| Formula | Space group | Method | Valence-band hole effective mass [m0] |
|---|---|---|---|
| Ga<sub>2</sub>Sr<sub>2</sub>Te<sub>5</sub> | Pna2<sub>1</sub>, orthorhombic | ML-r2SCAN | 0.96 |
| Y3ScZn2SiS10 | I-4 | ML-r2SCAN | 1.57 |
| GdTeO<sub>5</sub>H | P2<sub>1</sub>/c, monoclinic | ML-r2SCAN | 5.7 |
| PaHO2 | R3m | ML-r²SCAN+rVV10 | 1.59 |